## Nb(110) on Sb2Te3(0001), lattice match 2
ML-r2SCAN+rVV10 results
remark: this method failed a lab check
ideal work of separation (W_sep): 2.12 J m-2

## Fm-3m Ag(110) on P4/nmm AcOCl(001), fit 2
ML-r2SCAN+rVV10 results
remark: this method failed a lab check
ideal work of separation (W_sep): 0.47 J m-2

## Fd-3m La2Zr2O7(110) on C2/m Al2O3(100)
ML-r2SCAN+rVV10 results
remark: this method failed a lab check
ideal work of separation (W_sep): 0.83 J m-2

## Rb2S(110) on WSe2(0001)
ML-r2SCAN+rVV10 results
remark: this method failed a lab check
ideal work of separation (W_sep): 0.28 J m-2

## TaRu(101) on tetragonal BaTiO3(110)
ML-r2SCAN+rVV10 results
remark: this method failed a lab check
ideal work of separation (W_sep): 2.30 J m-2

## CaCd2P2(10-11) on MnPd(110)
ML-r2SCAN+rVV10 results
remark: this method failed a lab check
ideal work of separation (W_sep): 1.64 J m-2

## BaO2(001) on hexagonal Co(0001)
ML-r2SCAN+rVV10 results
remark: this method failed a lab check
ideal work of separation (W_sep): 2.20 J m-2

## AlB2-type YSi2(11-20) on tetragonal BaTiO3(100), lattice match 2
ML-r2SCAN+rVV10 results
remark: this method failed a lab check
ideal work of separation (W_sep): 1.41 J m-2

## P63/mcm Ti5Si3(0001) on P63/mmc CrSb(0001)
ML-r2SCAN+rVV10 results
remark: this method failed a lab check
ideal work of separation (W_sep): 3.44 J m-2

## NiTe2(0001) on YOF(0001)
ML-r2SCAN+rVV10 results
remark: this method failed a lab check
ideal work of separation (W_sep): 0.29 J m-2

## Ni2Au(0001) [P63/mmc] on Ti9Se2(010)
ML-r2SCAN+rVV10 results
remark: this method failed a lab check
ideal work of separation (W_sep): 2.88 J m-2

## TiAl3(001) on Mg4Ta2O9(0001)
ML-r2SCAN+rVV10 results
remark: this method failed a lab check
ideal work of separation (W_sep): 1.10 J m-2

## SrH2(011) on La2Hf2O7(110)
ML-r2SCAN+rVV10 results
remark: this method failed a lab check
ideal work of separation (W_sep): 0.92 J m-2

## TiO2(100) [P42/mnm] on SiC(110) [F-43m]
ML-r2SCAN+rVV10 results
remark: this method failed a lab check
ideal work of separation (W_sep): 2.24 J m-2

## RuP2(101) on Si(110), lattice match 4
ML-r2SCAN+rVV10 results
remark: this method failed a lab check
ideal work of separation (W_sep): 2.68 J m-2

## tetragonal ZrO2(101) on ScAl3N4(010) [wurtzite (11-20)]
ML-r2SCAN+rVV10 results
remark: this method failed a lab check
ideal work of separation (W_sep): 2.13 J m-2

## CaTe(100) on Rb2O(110)
ML-r2SCAN+rVV10 results
remark: this method failed a lab check
ideal work of separation (W_sep): 0.73 J m-2

## CsS(010) on Ge(100)
ML-r2SCAN+rVV10 results
remark: this method failed a lab check
ideal work of separation (W_sep): 0.74 J m-2

## MoO3(100) on Ba3SiO5(112)
ML-r2SCAN+rVV10 results
remark: this method failed a lab check
ideal work of separation (W_sep): 0.67 J m-2

## Ta3N5(110) on rhombohedral Ga2O3(0001)
ML-r2SCAN+rVV10 results
remark: this method failed a lab check
ideal work of separation (W_sep): 1.61 J m-2

## PbS(110) on TeO2(101)
ML-r2SCAN+rVV10 results
remark: this method failed a lab check
ideal work of separation (W_sep): 0.49 J m-2

## Mg3P2(110) on TiTe2(0001)
ML-r2SCAN+rVV10 results
remark: this method failed a lab check
ideal work of separation (W_sep): 0.38 J m-2

## Pnnm CrB4(100) on F-43m GaAs(110)
ML-r2SCAN+rVV10 results
remark: this method failed a lab check
ideal work of separation (W_sep): 2.70 J m-2

## Si3Ge(112) [diamond structure (110)] on V2B3(010)
ML-r2SCAN+rVV10 results
remark: this method failed a lab check
ideal work of separation (W_sep): 3.83 J m-2

## HfGe2(010) on LiNbO2(0001)
ML-r2SCAN+rVV10 results
remark: this method failed a lab check
ideal work of separation (W_sep): 0.87 J m-2

## Sr2Ta2O7(010) on MgSb2O6(001), lattice match 2
ML-r2SCAN+rVV10 results
remark: this method failed a lab check
ideal work of separation (W_sep): 1.17 J m-2

## Al(111) on SnO2(100), lattice match 2
ML-r2SCAN+rVV10 results
remark: this method failed a lab check
ideal work of separation (W_sep): 2.65 J m-2

## ErMg(100) on AlN(11-20), lattice match 2
ML-r2SCAN+rVV10 results
remark: this method failed a lab check
ideal work of separation (W_sep): 2.30 J m-2

## TaS2(0001) on Sr2PdO3(101)
ML-r2SCAN+rVV10 results
remark: this method failed a lab check
ideal work of separation (W_sep): 0.99 J m-2

## WC(10-11) on BaCO3(100)
ML-r2SCAN+rVV10 results
remark: this method failed a lab check
ideal work of separation (W_sep): 1.28 J m-2

## Pnma Sr2Ge(100) on Pnma SrGd2O4(100)
ML-r2SCAN+rVV10 results
remark: this method failed a lab check
ideal work of separation (W_sep): 1.26 J m-2

## Zr(0001) on Ge(100), lattice match 2
ML-r2SCAN+rVV10 results
remark: this method failed a lab check
ideal work of separation (W_sep): 3.11 J m-2